compound & symmetry & method & daylight transmittance of a 10 nm film [%] \\
\hline
Sn$_2$GeAs$_4$ & P$\bar{4}$2$_1$m, #113 & ML-r2SCAN & 27 \\